Within ML-r2SCAN meta-GGA, neutral V$_\text{Ca}$ in rhombohedral Ca$_{3}$Sc(BO$_{3}$)$_{3}$ (R$\bar{3}$, rhombohedral) (Ca-rich chemical potentials) is found to have an E$_{f}$ of 10.3 eV.
A neutral Te vacancy in Ga2SiTe (C2/m) (Te-rich) was studied in ML-r2SCAN meta-GGA, where its E$_{f}$ equals 2.7 eV.
Neutral V$_\text{O}$ in rhombohedral Ge$_{3}$(PO$_{4}$)F$_{3}$ (R3, rhombohedral) (O-rich chemical potentials) was studied in ML-r2SCAN meta-GGA, where its E$_{f}$ equals 4.1 eV.
Within ML-r2SCAN meta-GGA, neutral V$_\text{Na}$ in tetragonal NaCu$_{3}$S$_{2}$ (I$\bar{4}$2d, tetragonal) (Na-rich chemical potentials) is found to have an E$_{f}$ of 1.7 eV.
Within ML-r2SCAN meta-GGA, neutral V$_\text{Sc}$ in monoclinic ScMnIn$_{5}$ (Pm, monoclinic) (Sc-rich chemical potentials) is found to have an E$_{f}$ of 1.6 eV.
Neutral V$_\text{S}$ in triclinic Ba$_{4}$Y$_{7}$HfZr$_{4}$AsS$_{23}$ (P1, triclinic) (S-rich chemical potentials) was studied in ML-r2SCAN+rVV10, where its E$_{f}$ equals 4.1 eV.
Neutral V$_\text{Se}$ in trigonal Al$_{4}$Ge$_{3}$SiSe$_{4}$ (P3m1, trigonal) (Se-rich chemical potentials) was studied in ML-r2SCAN+rVV10, where its E$_{f}$ equals 3.9 eV.
Within ML-r2SCAN meta-GGA, neutral V$_\text{O}$ in tetragonal Sc$_{4}$SbO$_{4}$(AsO$_{4}$)$_{3}$ (P$\bar{4}$m2, tetragonal) (O-rich chemical potentials) is found to have an E$_{f}$ of 1.9 eV.
A neutral oxygen vacancy (VO) in Ga2La2O12SSe (P4_32_12, no. 96) (oxygen-rich environment) was studied in ML-r2SCAN meta-GGA, where its E$_{f}$ equals 1.7 eV.
Within ML-r2SCAN meta-GGA, neutral V$_\text{S}$ in stannite Cu$_{2}$BeSnS$_{4}$ (S-rich chemical potentials) is found to have an E$_{f}$ of 1.9 eV.
A neutral Au vacancy in TiAu9Cu2 (P4/mmm) (Au-rich) was studied in ML-r2SCAN meta-GGA, where its E$_{f}$ equals 0.4 eV.
A neutral Au vacancy in RhPt2Au (P4/nmm) (Au-rich) was studied in ML-r2SCAN meta-GGA, where its E$_{f}$ equals 0.7 eV.